# ML estimates for possibly hypothetical materials (not simulated directly)

Within ML-r²SCAN, Ta4Ru5Ga (P4/mmm) is found to have an imaginary part of the interband dielectric function at 1.25 eV of 21.4.
Within ML-r²SCAN, Sr$_{6}$Nb$_{5}$CuSn$_{3}$ (No. 123) is found to have an imaginary part of the interband dielectric function at 1.25 eV of 20.4.
Within ML-r²SCAN, BeSiTe$_{6}$Mo$_{6}$ (No. 139) is found to have an imaginary part of the interband dielectric function at 1.25 eV of 6.4.
Within ML-r²SCAN, Fe$_{3}$CoB$_{3}$ (No. 12) is found to have an imaginary part of the interband dielectric function at 1.25 eV of 30.5.
Within ML-r²SCAN, Ca6V2As4F3 (C2/c) is found to have an imaginary part of the interband dielectric function at 1.25 eV of 2.92.
Within ML-r²SCAN, Sc$_{2}$Au$_{3}$Ti$_{6}$ (No. 189) is found to have an imaginary part of the interband dielectric function at 1.25 eV of 34.8.
Ca4Er6Mg15Pd15 (I-4) was studied in ML-r²SCAN, where its imaginary part of the interband dielectric function at 1.25 eV equals 27.5.
BaNiZnGa2 (C2/m) was studied in ML-r²SCAN, where its imaginary part of the interband dielectric function at 1.25 eV equals 25.4.